MnCsCl₃ (Pm-3m, #221) by ML-r²SCAN+U+rVV10 and HSE06 → static dielectric constant 8.0
Ba₄OF₆ (P6₃mc, #186) by ML-r2SCAN → static dielectric constant 8.4
MgB₅₀C₂ (P222, #16) by ML-r2SCAN → static dielectric constant 11.8
VNa₃O₄ (I-42m, #121) by ML-r²SCAN+U, with HSE06's ε∞ → static dielectric constant 5.19